Estimates for ideal, clean interfaces

the MoO2 (001) [P4_2/mnm]/BiVO4 (010) [C2/c] interface was studied in ML-predicted r2SCAN+rVV10 (remark: this method failed a lab check: work of separation), where its work of separation equals 2.2 J/m2. the HoMg (100) [Pm-3m]/MoC (11-20) [P-6m2] interface was studied in ML-predicted r2SCAN+rVV10, where its work of separation equals 3.5 J/m2.